According to ML-PBE0, KLa3Lu2Ti2O12 in Pn-3 has an ion-clamped dielectric constant of 4.3. According to ML-r2SCAN+rVV10 with HSE06 band edges, a film of F4̄3m ZnTe (100) on Pnma YScO₃ (001), fit 3 has an Ev(ZnTe) - Ev(YScO₃) of 2.5 eV. At the ML-DFT (r2SCAN) level, Cu1 Ir1 Mg1 Nb1(110) surface in F4̄3m shows a surface energy γ of 1.7 J m-2. At the ML-HSE06 + spin-orbit coupling level, the SiSn (Sn content 6.25%)–Sn heterointerface, strained to Ge (001) (remark: this method failed a lab check) shows an Ec(Sn) - Ec(Si₀.₉₃₇₅Sn₀.₀₆₂₅) of 0.6 eV. According to ML-r2SCAN+rVV10 with HSE06 band edges, polar orthorhombic hafnia-structured HfO₂ (110) with a Pd (111) overlayer has an electron barrier height of 3.5 eV. At the ML-r2SCAN+rVV10 with HSE06 band edges level, a film of P3₁21 BeF₂ (101̄0) on P3₂21 SiO₂ (011̄1) shows an Ev(BeF₂) - Ev(SiO₂) of -2.4 eV. At the ML-r2SCAN+rVV10 with HSE06 band edges level, the V_{Al} defect in Al1 Ga1 In1 Sb3 in Imm2 (at the chemical potential limit most favorable to the defect) (remark: further charges may be stable) shows a formation energy (EF = Eg/2) of 1.8 eV. At the ML-DFT (r2SCAN) level, a largely disordered Ti₃Sc/amorphous HfSiO₄ gate stack, with 7 O/nm² at the interface (remark: a learned potential made the glass) shows a work per unit area to separate the interface without relaxation of 2.4 J m-2. According to ML-r2SCAN with HSE06's shift, a-Y-Ba-Ca-O (cation ratio Y:Ba:Ca = 44:44:12) (remark: a learned potential made the glass; this method failed a lab check) has a predicted optical band gap Eg from the Tauc plot of 4.3 eV. At the ML-DFT-PBEsol level, B2 Sc1 Zr2(112̄2) surface in P6̄m2 shows a vacuum work function of 3.5 eV. At the ML-r2SCAN with HSE06 band edges level, Ge on Cr's site in Rb2Cr2(SeO3)3F2 in Cm (in the growth that favours it most) (remark: further charges may be stable) shows a formation energy (EF = Eg/2) of 1.2 eV. According to ML-DFT-PBEsol, Ca8 Si7 Sn1 Zn8 in C2/m has a shear modulus of 42 GPa. At the ML-hybrid DFT (HSE06) level, Pt1 Se4 Te3 Y8 in R3̄m shows a predicted energy gap of 0.0 eV. According to ML-r2SCAN with HSE06's shift, a-(Y₀.₅₆La₀.₄₄)₂O₃ (remark: a learned potential made the glass; this method failed a lab check) has a predicted optical band gap Eg from the Tauc plot of 5.1 eV. According to ML-DD-RSH-CAM with spin-orbit coupling, Mg2 Te3 Zn1 in Cmc2₁ has a predicted energy gap of 3.3 eV. According to ML-hybrid DFT (HSE06), C1 In2 O1 in Pnnm has a predicted energy gap of 0.8 eV. At the ML-r2SCAN+rVV10 level, Li4 P1 S4 Sb1 Se3 in P1̄ (remark: without LO-TO splitting) shows a highest-frequency Γ mode without LO–TO splitting of 543 cm⁻¹. According to ML-DFT (r2SCAN), In3 La1 in I4/mmm has a bulk modulus B of 53 GPa. At the ML-DFT (r2SCAN) level, Cu alloyed with Au (T = 650 K) shows a free energy change per solute atom on segregation from the bulk to grain boundaries of -0.3 eV. At the ML-hybrid DFT (HSE06) level, amorphous titanium-germanium-antimony-tellurium-selenium (10 at.% Ti, 16 at.% Ge, 20 at.% Sb, 26 at.% Te and 28 at.% Se) (remark: a learned potential made the glass) shows a predicted electronic gap not counting tail states of 1.6 eV. According to ML-DFT (r2SCAN), YIr3Cu2 in P6/mmm has a formation energy per atom of -0.4 eV atom⁻¹. According to ML-r2SCAN+rVV10 with HSE06 band edges, K-ended KMgF₃ (001) with a Pt (111) overlayer has an electron barrier height of 6.3 eV. According to ML-r2SCAN+rVV10, P4/mmm FePt (001) with a P4/mmm CuAu (101) overlayer (remark: this method failed a lab check) has a work per unit area to separate the interface into two free surfaces of 3.7 J m-2. At the ML model of the study of a defect (r2SCAN+rVV10, against HSE06's band edges) level, the Hᵢ defect in O6 P2 Sn1 in R3̄ (remark: further charges may be stable) shows a defect formation energy at mid-gap under the most favorable growth conditions of 1.6 eV.